Machine-learning estimates, not calculations

| crystal | method | remark | interface separation energy [J m-2] |
|---|---|---|---|
| perovskite CaSnO₃(010)/Rb₂HgO₂(001) | surrogate r²SCAN+rVV10 | - | 1.51 |
| Ta(100)/SrGd₂O₄(001) | surrogate r²SCAN+rVV10 | this method failed a lab check: work of separation | 2.72 |
| La₁₀Si₈O₃(101̄0)/SrGa₄O₇(100) | surrogate r²SCAN+rVV10 | this method failed a lab check: work of separation | 2.3 |
| ZrTe₅(010)/PtSb(101̄1) | surrogate r²SCAN+rVV10 | - | 0.84 |